{"formula": "LuYO2(O2)", "sg": "Cm, no. 8", "case": "N replacing O (NO)", "xc": "ML-r2SCAN with HSE06 band edges", "remark": "further charges may be stable", "transition level ε(+/0) measured from the VBM [eV]": 2.09}
{"formula": "Cs2Te3", "sg": "Cmc21", "case": "Ge on Te's site", "xc": "ML-hybrid DFT (HSE06)", "remark": "further charges may be stable", "transition level ε(+/0) measured from the VBM [eV]": 0.30}
{"formula": "BaZn2(PO4)2", "sg": "P2_1/c, no. 14", "case": "Ba on the Zn site (BaZn)", "xc": "ML-r2SCAN with HSE06 band edges", "remark": "further charges may be stable", "transition level ε(+/0) measured from the VBM [eV]": 1.06}
{"formula": "ruthenium iodide RuI3", "sg": "P2_1/m, no. 11", "case": "Te replacing I (TeI)", "xc": "ML-r2SCAN+rVV10 with HSE06 band edges", "remark": "further charges may be stable", "transition level ε(+/0) measured from the VBM [eV]": 0.14}